- ZnGa2SiP4 (I-42m), Eu on Zn's site: ML-HSE06 hybrid DFT (remark: further charges may be stable) donor level (+/0) above E_v 0.48 eV
- C5K4O4PbSr5 (P-1), (101) slab, from the bulk band edges: ML-r2SCAN+rVV10 E_vac − E_VBM 2.23 eV
- As2Te3 (arsenic telluride) (C2/m), substitutional Ca impurity at the As site (CaAs): ML-r2SCAN+rVV10 with HSE06 band edges (remark: further charges may be stable) acceptor ionization energy (0/−) 0.00 eV
- Fd-3m Si(100) with a P63/mmc MoS2(0001) overlayer, lattice match 2: ML-r2SCAN+rVV10 with HSE06 band edges E_v(MoS2) - E_v(Si) -0.17 eV
- NaO6RhSi2 (Pbcn): ML-r2SCAN+U valence-band hole effective mass 5.2 m_e
- CN2O3SiSr2 (P-62m): ML-PBE0 (remark: without LO-TO splitting) highest Γ-point phonon frequency 2154 cm^-1
- Ba4Bi2S (C2/m), interstitial Ba diffusion, ion charge: 2, path: the easiest: ML-r2SCAN+rVV10 on a learned potential's paths E_m 0.55 eV
- TiRe3 (P63/mmc), (10-10) surface: ML-r2SCAN meta-GGA work function 4.49 eV
- Ag3Cl4Cu (Pmn21), 300 K: ML-r2SCAN meta-GGA phonon thermal conductivity of the isotopically pure crystal 0.35 W m⁻¹ K⁻¹
- F8LaP2Sr3 (Imma): ML-r2SCAN+U valence-band hole effective mass 1.97 m_e
- film of Ru(0001) on TiO2(001) (anatase structure): ML-r2SCAN+rVV10 (remark: this method failed a lab check) work of interfacial separation per unit area 1.66 J/m2
- HgSe (mercury selenide) (P3221), substitutional La impurity at the Hg site (LaHg), growth conditions giving the lowest defect formation energy: ML-r2SCAN+rVV10 with HSE06 band edges (remark: further charges may be stable) defect formation enthalpy with the Fermi energy at midgap 0.91 eV
- amorphous Al64Y26Zr10 oxide: ML-r2SCAN meta-GGA (remark: a learned potential made the glass) low-frequency dielectric constant 12.7
- CaFe2Mg4 (P42/mnm): ML-r2SCAN meta-GGA free-carrier plasma frequency 2.95 eV
- amorphous Al48Si21Y20Hf11 oxide: ML-r2SCAN+rVV10 (remark: a learned potential made the glass) density 4.24 g/cm³
- In0.125Al0.875N/GaN interface on a (0001) ZnO substrate: ML-HSE06 + spin-orbit coupling (remark: this method failed a lab check) E_c(GaN) - E_c(In0.125Al0.875N) -0.67 eV
- NiSiTi2 (P4/mmm): ML-r2SCAN meta-GGA estimated band gap E_g 0.00 eV
- amorphous Si47Ti42Al11 oxide: ML-r2SCAN meta-GGA (remark: a learned potential made the glass) formation energy -2.96 eV/atom
- La4Y3Bi2Pd9O22 (Amm2): ML-r2SCAN meta-GGA modulus of rigidity 56 GPa
- CdMgSe4Zn2 (I-42m), substitutional B impurity at the Cd site (BCd): ML-r2SCAN+rVV10 with HSE06 band edges (remark: further charges may be stable) donor level (+/0) above E_v 2.17 eV
- P6/mmm CoSn(10-10) on I41/a BaMoO4(001): ML-r2SCAN+rVV10 with HSE06 band edges (remark: this method failed a lab check) Schottky barrier height for electrons 1.07 eV
- CaO4SnZn (Imma): ML-HSE06 hybrid DFT clamped-ion dielectric permittivity ε(∞) 3.49
- solid solution of selenium in ruthenium at a temperature of 900 K: ML-r2SCAN meta-GGA intergranular segregation free energy -1.18 eV
- As3Co2Ge (P-4m2), (001) slab: an ML model of the study of adsorption in HSE06+D4 (starting from r2SCAN's structures) N* adsorption energy ΔE_ads (hybrid DFT, HSE06+D4) 1.12 eV